Estimated by a model fitted to DFT

We ran ML-predicted r2SCAN+rVV10 on a TiSi2(010) [Fddd]/TiRu(100) junction and found that its work of separation is 4.52 J/m².
We ran ML-predicted r2SCAN+rVV10 on a HfMo2(100)/CoSi2(111) junction and found that its work of separation is 4.03 J/m².
When a Co2Si(100)/ScPt(110) junction is calculated with ML-predicted r2SCAN+rVV10, the work of separation is 3.69 J/m².
We ran ML-predicted r2SCAN+rVV10 on P4/mmm NbIr(100) on P4/nmm ThOS(001) (remark: this method failed a lab check: work of separation) and found that its work of separation is 2.3 J/m².
We ran ML-predicted r2SCAN+rVV10 on AgMg(110) in contact with bixbyite-structured Sc2O3(110) (remark: this method failed a lab check: a work of adhesion's change between two substrates) and found that its work of separation is 1.35 J/m².
When a SiGe(110)/NaHoS2(10-14) junction is calculated with ML-predicted r2SCAN+rVV10, the work of separation is 0.75 J/m².
We ran ML-predicted r2SCAN+rVV10 on a LaAsTe(100)/LaOF(101) junction and found that its work of separation is 0.57 J/m².
When La(001) in contact with rock salt-structured NbN(110) is calculated with ML-predicted r2SCAN+rVV10 (remark: this method has passed no lab check, and failed one on pairs that react), the work of separation is 3.08 J/m².
When a Co2MnGa(110)/Ca3WO6(10-1) junction is calculated with ML-predicted r2SCAN+rVV10 (remark: this method failed a lab check: work of separation), the work of separation is 1.79 J/m².
We ran ML-predicted r2SCAN+rVV10 on a TaAs2(10-1)/Ir2P(111) junction and found that its work of separation is 2.27 J/m².
When a MnGa(001)/Pt2Si3(0001) junction is calculated with ML-predicted r2SCAN+rVV10, the work of separation is 3.4 J/m².
We ran ML-predicted r2SCAN+rVV10 on a hexagonal NbN(10-10)/CuGaO2(11-20) junction (remark: this method failed a lab check: work of separation) and found that its work of separation is 0.98 J/m².
When a PdTe(0001)/CaSO4(001) junction is calculated with ML-predicted r2SCAN+rVV10 (remark: this method failed a lab check: work of separation), the work of separation is 0.28 J/m².
We ran ML-predicted r2SCAN+rVV10 on a LaZn(110)/BaAgP(10-10) junction (remark: this method failed a lab check: work of separation) and found that its work of separation is 1.21 J/m².
When Cu(111) in contact with La-terminated X1 oxyorthosilicate-structured La2SiO5(010) is calculated with ML-predicted r2SCAN+rVV10 (remark: this method failed a lab check: a work of adhesion's change between two substrates), the work of separation is 0.95 J/m².
We ran ML-predicted r2SCAN+rVV10 on a TmNiSb(100)/cubic CdSe(100) junction and found that its work of separation is 1.76 J/m².